# Estimates from a network trained on simulations for materials that may not exist

| Compound | Space group | Case | Method | Remark | Result |
|---|---|---|---|---|---|
| amorphous Ti57Ta22Si18Sr3 oxide | - | - | ML-DFT-r2SCAN | a learned potential made the glass | predicted gap with tail states 3.05 eV |
| orthorhombic CsAcO2 (cesium actinium oxide) | Cmce | - | ML-DFT-r2SCAN | - | electronic contribution to the dielectric constant from r2SCAN 3.61 |
| orthorhombic Sr2SiS4 | Pnma | S_Si defect | ML-DD-RSH-CAM | further charges may be stable | (0/-) defect level above the top of the valence band 2.81 eV |
| triclinic Ta7AlZnCuRh2 | P1 | - | ML-DFT-r2SCAN | - | formation energy per atom -0.25 eV per atom |